Q: What does ML-r²SCAN give for the Ca-Au-Zn compound Ca2AuZn3 (Cm, no. 8)?
A: The interband part of Im ε(ω) at a photon energy of 1 eV is 33.1.

Task: estimate the ML-r²SCAN result for the Mn-Zn-Ga compound MnZnGa (C2/m, no. 12).
Answer: interband part of Im ε(ω) at a photon energy of 1 eV 38.1

Q: What does ML-r²SCAN give for Hf4ZnNi2Te8 (P-3m1)?
A: The interband part of Im ε(ω) at a photon energy of 1 eV is 16.0.

Task: estimate the ML-r²SCAN result for Cd3Pd9B2As (P-3m1, no. 164).
Answer: interband part of Im ε(ω) at a photon energy of 1 eV 38.4

Task: estimate the ML-r²SCAN result for Ta4AlC2As (P-6m2, no. 187).
Answer: interband part of Im ε(ω) at a photon energy of 1 eV 32.0

Q: What does ML-r²SCAN give for the strontium aluminum antimonide Sr6Al2Sb (Immm, no. 71)?
A: The interband part of Im ε(ω) at a photon energy of 1 eV is 17.6.

Task: estimate the ML-r²SCAN result for CeMg2Ge2 (I4/mmm).
Answer: interband part of Im ε(ω) at a photon energy of 1 eV 21.7

Q: What does ML-r²SCAN give for the lanthanum cobalt tin arsenide LaCo2SnAs (P4/nmm, no. 129)?
A: The interband part of Im ε(ω) at a photon energy of 1 eV is 24.1.

Q: What does ML-r²SCAN give for Sc4SnAsSe2 (P2/m)?
A: The interband part of Im ε(ω) at a photon energy of 1 eV is 9.9.

Task: estimate the ML-r²SCAN result for the Zr-Rh-Au-Al compound Zr3RhAu2Al3 (P-62m, no. 189).
Answer: interband part of Im ε(ω) at a photon energy of 1 eV 33.2

Task: estimate the ML-r²SCAN result for the Ti-V-Au compound Ti2VAu (P4/mmm, no. 123).
Answer: interband part of Im ε(ω) at a photon energy of 1 eV 33.9

Task: estimate the ML-r²SCAN result for the calcium silver platinum nitride Ca8Ag3PtN4 (Cmcm, no. 63).
Answer: interband part of Im ε(ω) at a photon energy of 1 eV 6.5

Q: What does ML-r²SCAN give for the lanthanum copper arsenide La2Cu6As3 (P-62m, no. 189)?
A: The interband part of Im ε(ω) at a photon energy of 1 eV is 15.4.

Task: estimate the ML-r²SCAN result for Zr2Ta3Ti3Nb3PdW3 (P-43m).
Answer: interband part of Im ε(ω) at a photon energy of 1 eV 51.5

Q: What does ML-r²SCAN give for the barium zinc germanide BaZnGe (P63/mmc, no. 194)?
A: The interband part of Im ε(ω) at a photon energy of 1 eV is 15.0.

Task: estimate the ML-r²SCAN result for the Ba-Sr-Cu-Pd compound Ba3Sr3Cu4Pd14 (P3, no. 143).
Answer: interband part of Im ε(ω) at a photon energy of 1 eV 25.0

Q: What does ML-r²SCAN give for CaYZn2 (P4/mmm)?
A: The interband part of Im ε(ω) at a photon energy of 1 eV is 19.8.

Q: What does ML-r²SCAN give for LaCo6Cu (P4/mmm)?
A: The interband part of Im ε(ω) at a photon energy of 1 eV is 46.1.

Task: estimate the ML-r²SCAN result for the Ti-Al-Ga-Ru compound Ti2Al4Ga4Ru (R-3, no. 148).
Answer: interband part of Im ε(ω) at a photon energy of 1 eV 38.4

Q: What does ML-r²SCAN give for the copper palladium sulfide CuPdS3 (C2/m, no. 12)?
A: The interband part of Im ε(ω) at a photon energy of 1 eV is 20.1.

Q: What does ML-r²SCAN give for the Ta-Nb-Cr-Mo compound TaNb4CrMo2 (Cmmm, no. 65)?
A: The interband part of Im ε(ω) at a photon energy of 1 eV is 40.0.

Task: estimate the ML-r²SCAN result for Zn2Nb2Ge2C (I4/mmm, no. 139).
Answer: interband part of Im ε(ω) at a photon energy of 1 eV 24.1

Task: estimate the ML-r²SCAN result for the Dy-Ag-Ga compound DyAg4Ga (Cmmm, no. 65).
Answer: interband part of Im ε(ω) at a photon energy of 1 eV 34.2

Q: What does ML-r²SCAN give for NbAuTeSe3 (P21/m, no. 11)?
A: The interband part of Im ε(ω) at a photon energy of 1 eV is 11.5.